Approximate values from a learned model for real and hypothetical materials (not calculations).

Within ML-r²SCAN, La3Sc2O7 (space group C2/m, no. 12) is found to have an absorption cross section per particle volume (C_abs/V) for a small sphere immersed in water, 400 to 700 nm of 3.80 μm²/μm³.
Ge11SnO24 (space group P-31m, no. 162) was studied in ML-r²SCAN, where its volumetric mass density equals 6.32 g/cc.
BiI3 (space group R-3, no. 148) was studied in ML-r²SCAN+rVV10, where its predicted volume deformation potential of the band gap aV equals 1.12 eV.
Within ML-r²SCAN, AlAsSeS3 (space group P-1, no. 2) is found to have a r2SCAN gap without SOC of 1.62 eV.